{"formula": "NbSe2(0001) (P6_3/mmc)/InP(111)B (F-43m) junction, fit 3", "xc": "ML-r²SCAN+rVV10", "remark": "this method failed a lab check", "interface separation energy [J/m^2]": 0.6}
{"formula": "FrCo3O6", "sg": "C2/m, monoclinic", "xc": "ML-r²SCAN+U", "hole effective mass mh* [m0]": 3.2}
{"formula": "P4/mbm Mo3B2(100) on Fm-3m PbSe(100)", "xc": "ML-r²SCAN+rVV10 with HSE06 band edges", "remark": "this method failed a lab check", "n-type Schottky barrier [eV]": -0.1}
{"formula": "CaLa2Sc12SnPb9", "sg": "P4mm, tetragonal", "xc": "ML-HSE06", "estimated band gap [eV]": 0.0}
{"formula": "Li10N3Br", "sg": "P-6m2, hexagonal", "xc": "ML-r²SCAN", "bulk modulus K [GPa]": 49}
{"formula": "glassy YAlON (31.8 at.% Y, 9 at.% Al, 55.7 at.% O and 3.6 at.% N)", "xc": "ML-r²SCAN", "remark": "a learned potential made the glass", "formation energy per atom (ΔEf) [eV atom⁻¹]": -3.4}
{"formula": "In0.125Al0.8125Ga0.0625As0.6875P0.3125/AlAs1−xPx (x = 0.0625) interface, coherently strained to (001)-oriented Al0.8125Ga0.1875P", "xc": "ML-HSE06+SOC", "remark": "this method failed a lab check", "hole barrier from In0.125Al0.8125Ga0.0625As0.6875P0.3125 into AlAs0.9375P0.0625 [eV]": 0.0}
{"formula": "glassy B-Zr (15 at.% Zr, balance B, density 2.259 g/cm³)", "xc": "ML-r²SCAN+rVV10", "remark": "a learned potential made the glass", "modulus of elasticity in tension [GPa]": 263}
{"formula": "Sc9S2", "sg": "Cmc21", "case": "Sc and S on each other's sites, charge: 0", "xc": "ML-r²SCAN", "E_f (close antisite pair) [eV]": 2.7}
{"formula": "ordered In0.125Ga0.875N", "sg": "Cm, monoclinic", "case": "Sn-for-In substitution", "xc": "ML-r²SCAN with HSE06 band edges", "remark": "further charges may be stable", "trap level Et − Ev (0/-1) [eV]": 3.1}
{"formula": "Li2ZrF6", "sg": "P31c, trigonal", "xc": "ML-r²SCAN", "hole effective mass mh* [m0]": 11}
{"formula": "La5CeZrC", "sg": "P4/mmm", "case": "(001) surface", "xc": "ML-r²SCAN+rVV10", "E_surf [J/m^2]": 0.8}